Surrogate-model predictions

ML-HSE06 run on 4H-SiC [P63mc], complex of beryllium at a silicon site and tellurium in place of one silicon atom finished: fixed-charge binding energy (q = -2) = 0.57 eV
ML-HSE06 run on monoclinic HfO2, Cu_i defect in the first coordination shell of interstitial Cu (remark: shallow levels aren't counted) finished: +2/0 ionization level above the VBM = 4.41 eV